Q: What does ML-r2SCAN give for Y4Ti2Zn11Ir4Pd [P63mc]?
A: The plasma frequency ωp is 2.3 eV.